Machine-learning estimates, not calculations

The gallium-cobalt pair (Ga_In–Coᵢ) in c-In₂O₃ was studied in estimated HSE, where its complex binding energy (neutral defects, energy cost of separating the pair) equals 0.29 eV. The phosphorus-lithium pair (P_C–Liᵢ) in 3C-SiC was studied in ML-HSE, where its complex binding energy (EF at midgap, energy cost of separating the pair) equals -0.33 eV. Te on O's site next to interstitial N in α-quartz SiO2 (P3221) was studied in ML-HSE, where its complex binding energy (Te_O (q = +2) + Nᵢ (q = +1) -> (Te_O–Nᵢ) (q = +3), energy cost of separating the pair) equals 0.37 eV. Within ML-predicted HSE, Ga on B's site next to interstitial O in BN (F-43m) is found to have a complex binding energy (EF at the VBM, energy cost of separating the pair) of -0.02 eV. Within ML-estimated HSE, P on Hf's site next to P on Zr's site in HfZrO4 (Pc) (an ordered alloy) is found to have a complex binding energy (Fermi level at the host's own trapped hole's level, energy cost of separating the pair) of 0.73 eV. Within ML-predicted HSE, the fluorine-copper pair (F_Si–Cuᵢ) in Si is found to have a complex binding energy (F_Si (q = -1) + Cuᵢ (q = +1) -> (F_Si–Cuᵢ) (q = 0), energy cost of separating the pair) of 1.66 eV. The germanium-tin pair (Ge_In–Sn_In) in InGaZnO₄ (P2/m) (ordered alloy phase) was studied in estimated HSE, where its complex binding energy (neutral defects, energy cost of separating the pair) equals -0.39 eV. The potassium-nickel pair (Kᵢ–Niᵢ) in rutile SnO₂ (P4₂/mnm) was studied in ML-HSE, where its complex binding energy (neutral defects, energy cost of separating the pair) equals 0.14 eV. The vacancy-sodium pair (V_O–Naᵢ) in monoclinic HfO₂ was studied in surrogate HSE, where its complex binding energy (V_O (q = -1) + Naᵢ (q = 0) -> (V_O–Naᵢ) (q = -1), energy cost of separating the pair) equals 1.49 eV. Within estimated HSE, the calcium-hafnium pair (Ca_Al–Hf_Al) in θ-Al₂O₃ (C2/m) is found to have a complex binding energy (Ca_Al (q = 0) + Hf_Al (q = +1) -> (Ca_Al–Hf_Al) (q = +1), energy cost of separating the pair) of 0.27 eV. Within surrogate HSE, the phosphorus-antimony pair (P_N–Sb_Ga) in GaN is found to have a complex binding energy (neutral defects, energy cost of separating the pair) of 0.03 eV. Within estimated HSE, the iron-antimony pair (Fe_Ti–Sb_Ti) in rutile TiO₂ (P4₂/mnm) is found to have a complex binding energy (neutral defects, energy cost of separating the pair) of 2.22 eV.